## Pa2ZrP3 in P-3m1, (10-12) surface
ML-RPBE results
RPBE-calculated oxygen adsorption energy ΔE_O*: -1.51 eV

## Sc4MnCu(001) slab in P4/mcc
ML-r²SCAN results
ΔE_OH* (r2SCAN): -2.69 eV

## CrCu2Ge2(103) slab in I4/mmm
an ML model of the study of adsorption in HSE06+D4 (starting from r2SCAN's structures) results
ΔE_ads(HCOO) at the HSE06-D4 level: -1.73 eV

## MnPb7O16(201) slab in P2/m
an ML model of the study of adsorption in HSE06 (starting from r2SCAN's structures) results
HSE06 adsorption energy of NH3: -1.40 eV

## Li2GaSn4(001) slab in I4/mmm
an ML model of the study of adsorption in HSE06+D4 (starting from r2SCAN's structures) results
adsorption energy of oxygen from HSE06 with the D4 dispersion correction: 0.05 eV

## Ba3Ca2Si2N6 in C2/c, (11-3) surface
an ML model of the study of adsorption in HSE06 (starting from r2SCAN's structures) results
oxygen adsorption energy calculated with the HSE06 hybrid functional: 0.23 eV

## Ba3Ta2O8(0001) slab in R-3m
ML-RPBE results
adsorption energy of COOH calculated with the RPBE functional: 0.91 eV

## In2S5(10-1) slab in P2_1/c
ML-RPBE results
RPBE-calculated hydrogen adsorption energy ΔE_H*: 0.60 eV

## Mn7Fe45(20-1) slab in C2/m
ML-RPBE results
RPBE-calculated chlorine adsorption energy ΔE_Cl*: -1.64 eV

## NaGe2Cr3(11-2) slab in Cc
ML-RPBE results
RPBE-calculated oxygen adsorption energy ΔE_O*: -0.97 eV

## MgGe64 in P-43m, (100) surface
ML-r²SCAN results
ΔE_CH3* (r2SCAN): 0.09 eV

## U2VCrSb4(102) slab in P4/nmm
ML-RPBE results
RPBE-calculated hydrogen adsorption energy ΔE_H*: -0.34 eV